crystal	space group	functional	splitting between the top valence band and the next same-spin band [eV]
As3CaMo3O13	P21/m, monoclinic	ML-r2SCAN+U	0.038
AgAlCr4S8	F-43m, cubic	ML-r2SCAN	0.000
Sc2CuPdO6	C2/m	ML-r2SCAN+U	0.295
AlBiCrO6	R-3m, rhombohedral	ML-r2SCAN+U	0.041
NiO5Ti2	Cmcm, orthorhombic	ML-r2SCAN+U	0.086
Fr3H7V	Fmm2, orthorhombic	ML-r2SCAN	0.124
O4V2Zn	P1, triclinic	ML-r2SCAN+U	0.023
Cu2GeO3S4Ti2	C2, monoclinic	ML-r2SCAN	0.080
MnGa2SO3	P1	ML-r2SCAN+rVV10	0.151
NpS3Tl2	C2/m, monoclinic	ML-r2SCAN+rVV10	0.121
BaMn8O16	Cmc21, orthorhombic	ML-r2SCAN+U	0.005
InO8VW2	Pna21, orthorhombic	ML-r2SCAN+U	0.011
Cu11V6O26	P-1	ML-r2SCAN	0.025
Gd8Lu6Mg3O22	I4/mmm	ML-r2SCAN	0.014
Ag2Cl6CrNa	C2/c, monoclinic	ML-r2SCAN+U	0.004
Ca3Ni3O8Pd	R-3m, rhombohedral	ML-r2SCAN+U	0.021
O16Sr2TiV4Zr	P-3, trigonal	ML-r2SCAN	0.008
CuF5Rb2	P4/mmm, tetragonal	ML-r2SCAN+U	0.602
Li2NiO8W2	P-1, triclinic	ML-r2SCAN+U	0.110
B2BeMn2O6	C2/m, monoclinic	ML-r2SCAN	0.107
GeMgO5Ru	C2/c, monoclinic	ML-r2SCAN	0.033
CeO4Ti	P-1, triclinic	ML-r2SCAN+U	0.039
LiCe2Ag3Pb2Cl16	Cc	ML-r2SCAN+rVV10	0.008
Ce3K4S8Y	R-3m, rhombohedral	ML-r2SCAN+rVV10	0.001
Rb3HgNi2F9	P-3m1	ML-r2SCAN+U	0.009
Ba2GeO6Ru	C2/m, monoclinic	ML-r2SCAN	0.443
FeFrO8Te2	P-3m1, trigonal	ML-r2SCAN+U	0.008
Fe4HfO7Y	C2, monoclinic	ML-r2SCAN+U	0.044
CdF7FeSr	P21/c, monoclinic	ML-r2SCAN+U	0.000
La3NiO6	R-3, rhombohedral	ML-r2SCAN	0.003
Ca6FeO8Zn	P4/mmm, tetragonal	ML-r2SCAN+U	0.818
Br8Pb2PuTl	P2/m, monoclinic	ML-r2SCAN+rVV10	0.119